Estimates for ideal, clean interfaces

ML-predicted r2SCAN+rVV10 run on Bi2SiO5 (100) covered by SrMnO3 (100) finished: work of separation = 2.1 J/m2
ML-predicted r2SCAN+rVV10 run on Im-3m W(111) on I4/mcm Ir3Si(001) finished: work of separation = 6 J/m2
ML-predicted r2SCAN+rVV10 run on TiS3 (001) covered by CsCl (110) finished: work of separation = 0.3 J/m2
ML-predicted r2SCAN+rVV10 run on GaSb (111)A covered by PtGe (101) (remark: this method failed a lab check: work of separation) finished: work of separation = 1.4 J/m2
ML-predicted r2SCAN+rVV10 run on GeSe (001) covered by Bi4Se3 (0001) (remark: this method failed a lab check: work of separation) finished: work of separation = 0.3 J/m2
ML-predicted r2SCAN+rVV10 run on Bi2SiO5 (100) covered by Ca (100) (remark: this method failed a lab check: work of separation) finished: work of separation = 3 J/m2
ML-predicted r2SCAN+rVV10 run on Zn(0001) on C-ended Ti3AlC(001) (antiperovskite structure) (remark: this method has passed no lab check, and failed one on pairs that react) finished: work of separation = 2.2 J/m2
ML-predicted r2SCAN+rVV10 run on Ir(111) on Sr-ended SrHfO3(101) (orthorhombic perovskite structure) (remark: this method failed a lab check: a work of adhesion's change between two substrates) finished: work of separation = 1.1 J/m2
ML-predicted r2SCAN+rVV10 run on P42/mnm NiF2(100) on P213 FeSi(110) finished: work of separation = 0.8 J/m2
ML-predicted r2SCAN+rVV10 run on Ir (001)/Mo2N (001) interface (remark: this method has passed no lab check, and failed one on pairs that react) finished: work of separation = 4.6 J/m2
ML-predicted r2SCAN+rVV10 run on NaRhO2 (0001) covered by Ba2PbO4 (110) finished: work of separation = 1.1 J/m2
ML-predicted r2SCAN+rVV10 run on Ir(001) on WSi-ended W5Si3(110) (W5Si3 structure) (remark: this method has passed no lab check, and failed one on pairs that react) finished: work of separation = 5.8 J/m2
ML-predicted r2SCAN+rVV10 run on BaAgP (10-10) covered by CdF2 (110) finished: work of separation = 1.1 J/m2
ML-predicted r2SCAN+rVV10 run on Os (0001)/CaSnO3 (001) interface (remark: this method failed a lab check: a work of adhesion's change between two substrates) finished: work of separation = 2.1 J/m2
ML-predicted r2SCAN+rVV10 run on InTe (110) covered by NiS (11-20) finished: work of separation = 0.8 J/m2
ML-predicted r2SCAN+rVV10 run on Hf5Al3N (0001) covered by RuAl (111) finished: work of separation = 5.4 J/m2
ML-predicted r2SCAN+rVV10 run on monoclinic MoO2 (010) covered by ScAl3 (111) finished: work of separation = 2.8 J/m2
ML-predicted r2SCAN+rVV10 run on BaS3 (001) covered by TiB (001) (remark: this method failed a lab check: work of separation) finished: work of separation = 3 J/m2
ML-predicted r2SCAN+rVV10 run on ZrGe (010) covered by W5Si3 (101) finished: work of separation = 3.3 J/m2
ML-predicted r2SCAN+rVV10 run on Sb2Te3 (0001) covered by Na (110) (remark: this method failed a lab check: work of separation) finished: work of separation = 0.8 J/m2
ML-predicted r2SCAN+rVV10 run on Mo3Si (111) covered by Pt2Ge3 (100) finished: work of separation = 4.1 J/m2
ML-predicted r2SCAN+rVV10 run on NaScO2 (10-11) covered by TiO2 (100) [P42/mnm] finished: work of separation = 0.8 J/m2
ML-predicted r2SCAN+rVV10 run on NdMg2 (111) covered by BiTi8O7 (010) finished: work of separation = 1.9 J/m2
ML-predicted r2SCAN+rVV10 run on P63/mmc Mg(10-10) on Fm-3m NaF(100) (remark: this method failed a lab check: work of separation) finished: work of separation = 0.4 J/m2
ML-predicted r2SCAN+rVV10 run on SnS (100) covered by AlInAs2 (100) [zincblende (110)] finished: work of separation = 0.3 J/m2
ML-predicted r2SCAN+rVV10 run on Ag (100) covered by TiTc (100) finished: work of separation = 2.6 J/m2
ML-predicted r2SCAN+rVV10 run on MgAl2O4 (100) covered by hexagonal Co (10-10) (remark: this method failed a lab check: work of separation) finished: work of separation = 2 J/m2
ML-predicted r2SCAN+rVV10 run on La (111)/NaTaO3 (001) interface (remark: this method failed a lab check: a work of adhesion's change between two substrates) finished: work of separation = 1.5 J/m2
ML-predicted r2SCAN+rVV10 run on CuSe2 (010) covered by Hf3Si2 (110) finished: work of separation = 4.6 J/m2
ML-predicted r2SCAN+rVV10 run on cubic C (100) covered by Cu (111) (remark: this method failed a lab check: work of separation) finished: work of separation = 3.1 J/m2
ML-predicted r2SCAN+rVV10 run on Gd3GaO6 (110) covered by MgPdF6 (01-12) finished: work of separation = 2.7 J/m2
ML-predicted r2SCAN+rVV10 run on Fm-3m LaS(100) on I41/amd Sn(101) finished: work of separation = 1.3 J/m2